Estimated by a model fitted to DFT

ML-r²SCAN+rVV10 predicts that a tetragonal CuInS$_{2}$(110)/tetragonal ZnSnP$_{2}$(110) stack has an ideal work of separation of 1.58 J m⁻².
ML-r²SCAN+rVV10 predicts that a fcc Pt(100)/cubic LaTe(100) stack has an ideal work of separation of 3.18 J m⁻².
ML-r²SCAN+rVV10 predicts that a tetragonal CoPt(101)/hexagonal MoTe$_{2}$(0001) stack (remark: this method failed a lab check: work of separation) has an ideal work of separation of 1.16 J m⁻².
ML-r²SCAN+rVV10 gives a hexagonal AuSn(10-11)/fcc Pb(110) stack an ideal work of separation of 1.31 J m⁻².
ML-r²SCAN+rVV10 predicts that a cubic YIr$_{2}$(110)/tetragonal TiAl$_{3}$(112) stack has an ideal work of separation of 4.17 J m⁻².
ML-r²SCAN+rVV10 gives Li$_{2}$CO$_{3}$(001) covered by Mo(110) (remark: this method failed a lab check: a work of adhesion's change between two substrates) an ideal work of separation of 0.51 J m⁻².
ML-r²SCAN+rVV10 gives P4/mmm NbIr(101) on Pnma Sn2S3(001) (remark: this method failed a lab check: work of separation) an ideal work of separation of 2.08 J m⁻².
ML-r²SCAN+rVV10 predicts that Fm-3m PtSn2(110) on P-3m1 Ag2F(10-10) has an ideal work of separation of 1.26 J m⁻².
ML-r²SCAN+rVV10 gives Cmcm VB(001) on Fd-3m ZnGa2O4(110) (remark: this method failed a lab check: work of separation) an ideal work of separation of 2.26 J m⁻².
ML-r²SCAN+rVV10 gives a Pu2C3-type Y$_{2}$C$_{3}$(100)/NaCl-type HoS(100) stack an ideal work of separation of 1.31 J m⁻².
ML-r²SCAN+rVV10 predicts that a tetragonal WSi$_{2}$(101)/orthorhombic SrH$_{2}$(011) stack (remark: this method failed a lab check: work of separation) has an ideal work of separation of 1.29 J m⁻².
ML-r²SCAN+rVV10 gives an orthorhombic Cu$_{3}$Sn(021)/trigonal Ni$_{2}$In$_{3}$(10-10) stack an ideal work of separation of 2.57 J m⁻².
ML-r²SCAN+rVV10 predicts that Pm-3m ThRh3(110) on P63/mmc Ti3Al(0001) has an ideal work of separation of 5.18 J m⁻².
ML-r²SCAN+rVV10 predicts that an orthorhombic NiSi(011)/trigonal CaZn$_{2}$As$_{2}$(10-11) stack (remark: this method failed a lab check: work of separation) has an ideal work of separation of 1.45 J m⁻².
ML-r²SCAN+rVV10 predicts that P6/mmm LaZn5(10-10) on Pnnm Zr2Se(010) has an ideal work of separation of 2.42 J m⁻².
ML-r²SCAN+rVV10 predicts that P-3m1 CaMg2N2(0001) on P63mc ZnO(0001)A has an ideal work of separation of 2.23 J m⁻².